Approximate values: calculated results with some random noise added.

The short answer is that the approximate r2SCAN ΔE_seg (Si0.5Ge0.5 bulk → interface) for Al in place of Ge or Si at the interface of Si0.5Ge0.5 on Si(110) (1.19×10¹⁴ per cm²) (remark: the alloy is an ordered stand-in) is -0.05 eV.
Using approximate r2SCAN, we find that the ΔE_seg (In0.5Al0.5P bulk → interface) for substitutional S on the P site at the In0.5Al0.5P/In0.5Ga0.5P(001) interface (0.78×10¹⁴ cm⁻²) is -0.04 eV.
The approximate HSE06 number for the ΔE_seg (InP bulk → interface) of Sb in place of As or P at the interface of In0.5Ga0.5As on InP(001) (1.43×10¹⁴ per cm²) is about -0.10 eV.
[approximate r2SCAN] The segregation energy relative to bulk silicon for an interstitial Cu atom at the Si0.5Ge0.5-on-Si(110) interface (1.19×10¹⁴ cm⁻²) (remark: the alloy is an ordered stand-in) is about 0.00 eV.
Within approximate r2SCAN, the segregation energy relative to bulk germanium for S incorporated on Ge or Si sites at the boundary between the Ge layer and the underlying Si(110) (1.59×10¹⁴ cm⁻²) comes to about -0.1 eV.
Based on approximate HSE06, the segregation energy relative to bulk germanium for GaAs on Ge(110) with Zn incorporated on Ge sites at the interface (1.46×10¹⁴ cm⁻²) is estimated at about -0.2 eV.
